Estimates, from a fitted model

For each compound: ML-estimated H_V [GPa]; ML-estimated enthalpy of formation [eV/atom]; ML-estimated shear modulus [GPa]; ML-estimated volume modulus [GPa]
InAs4P3, 3.8 -0.06 25.4 45
ErScFeB6, 23 -0.74 171 200
CRhTa2, 8 -0.59 110 270
Pt23C6, 3.5 0.14 63 250
V0.0465Bi0.01Cu0.01Ir0.8835Pt0.03S0.04O1.98, 13 -0.9 77 260
ErRuGe4, 5.9 -0.50 62 110
SnRh5, 3.0 -0.17 89 220
Er3InC, 5.5 -0.68 70 90
Ta2Si0.28As0.72C, 8 -0.66 124 250
YFe11.15Mo0.85, 7.3 -0.02 71 140
SrFeCu4, 4.2 0.01 33.5 80
CaBiAgS3, 1.3 -0.9 24.0 50
Ni0.7N0.3, 5.8 0.02 70 210
DyRe2, 8 -0.22 63 210
GeSb2O7, 9 -1.6 80 130
Ti0.53Cr0.47C, 30 -0.56 189 270
Ag9PrTe6, 0.9 -0.37 15.2 51
Cs2Cu3PtI12, 0.9 -0.58 6.9 14
Ca(BrO3)2, 2.4 -0.78 17.4 30
Zn0.95Mg0.05GeP2, 11 -0.28 49.2 79
ScC2, 7.8 -0.29 59 130
C2Ru, 25 0.26 176 320
Ta0.4W0.6C, 17 -0.35 226 380
Ti3Rh, 4.3 -0.50 20.1 150